Task: estimate the ML-r²SCAN+rVV10 result for AuHf2Sb4 (P-4m2).
Answer: imaginary part of the dielectric constant due to interband transitions at 5 eV 10

Q: What does ML-r²SCAN+rVV10 give for AsBiSiY2 (P2_1/m)?
A: The imaginary part of the dielectric constant due to interband transitions at 5 eV is 10.

Q: What does ML-r²SCAN give for ZrPdIn (P-62m)?
A: The imaginary part of the dielectric constant due to interband transitions at 5 eV is 10.

Q: What does ML-r²SCAN give for Cu8RhSrTi3 (Cm)?
A: The imaginary part of the dielectric constant due to interband transitions at 5 eV is 7.3.

Task: estimate the ML-r²SCAN result for RhTa11 (Immm).
Answer: imaginary part of the dielectric constant due to interband transitions at 5 eV 13

Q: What does ML-r²SCAN give for Ba2CuIr12Pd17 (P1)?
A: The imaginary part of the dielectric constant due to interband transitions at 5 eV is 5.6.

Task: estimate the ML-r²SCAN result for Hf3NiPt2Ag3 (P-62m).
Answer: imaginary part of the dielectric constant due to interband transitions at 5 eV 9

Task: estimate the ML-r²SCAN result for Fe3Ga3Sc3TiZr2 (R-3m).
Answer: imaginary part of the dielectric constant due to interband transitions at 5 eV 9

Task: estimate the ML-r²SCAN result for Al5Ir (Pmm2).
Answer: imaginary part of the dielectric constant due to interband transitions at 5 eV 9

Task: estimate the ML-r²SCAN result for B6CaV2 (P6/mmm).
Answer: imaginary part of the dielectric constant due to interband transitions at 5 eV 7.8

Q: What does ML-r²SCAN give for Si10Sr7 (R-3m)?
A: The imaginary part of the dielectric constant due to interband transitions at 5 eV is 7.6.

Task: estimate the ML-r²SCAN result for AsPd2Se3 (C2/m).
Answer: imaginary part of the dielectric constant due to interband transitions at 5 eV 4.6

Q: What does ML-r²SCAN give for Pt3Y2Zn (P6_3cm)?
A: The imaginary part of the dielectric constant due to interband transitions at 5 eV is 7.1.

Q: What does ML-r²SCAN give for Ag4Au2Be3Ca6Ni4 (P1)?
A: The imaginary part of the dielectric constant due to interband transitions at 5 eV is 3.7.

Task: estimate the ML-r²SCAN+rVV10 result for La4GeS2Se (P2/m).
Answer: imaginary part of the dielectric constant due to interband transitions at 5 eV 6.3

Q: What does ML-r²SCAN give for Ca2GaRh3Si4 (P-4m2)?
A: The imaginary part of the dielectric constant due to interband transitions at 5 eV is 6.6.